# Surrogate-model predictions for real and hypothetical materials

Calculations on 1L-MoSe$_2$ on a titanium diselenide electrode with ML-r2SCAN+rVV10 yield an unrelaxed work of adhesion of 0.28 J/m2. Calculations on interstitial Cu in Mg3ZnO4 [Pmmm] (in the growth that favours it most) with ML-r2SCAN with HSE06 band edges (remark: further charges may be stable) yield a formation energy (E$_F$ = E$_g$/2) of 4.94 eV. Calculations on the (0001) surface of YZnIn2 [P3m1] with ML-r²SCAN yield an E$_{vac}$ − E$_F$ of 4.04 eV. Calculations on Br substituting for S in germanium disulfide (GeS$_2$) [Fdd2] with ML-HSE (remark: further charges may be stable) yield a (0/+1) level relative to the valence band maximum of 2.03 eV. Calculations on CPN3 [C2] with ML-r²SCAN yield an E$_{form}$ of 0.01 eV per atom. With ML-r²SCAN, we obtain for Mg$_2$Ba$_2$Si$_6$BP$_9$ [I$\bar{4}$] (remark: without LO-TO splitting) a maximum zone-center phonon frequency (no LO-TO splitting) of 585 1/cm. Calculations on Sn$_3$SO$_2$ [P$\bar{3}$m1] with ML-HSE yield an estimated band gap E$_g$ of 0.46 eV. With ML-r²SCAN, we obtain for the (001) surface of Co2NiAs3P3 [P212121] a specific surface energy of 1.06 J/m2. Calculations on KH$_4$F$_5$ [I4$_1$/a] with ML-r²SCAN yield an electron band mass of 0.61 m_e. Calculations on a-SnZnInNaO$_x$ (Sn:Zn:In:Na = 65:15:14:6) with ML-r²SCAN (remark: a learned potential made the glass) yield a low-frequency dielectric constant of 14.5. Calculations on a-GeHfWO$_x$ (Ge:Hf:W = 46:36:18) with ML-r2SCAN+rVV10 (remark: a learned potential made the glass) yield a volumetric mass density of 5.85 g/cm³. Calculations on a dilute Ca solute in Ga [P6/mmm] with ML-r²SCAN yield a dissolution energy from the elemental solute of -0.92 eV.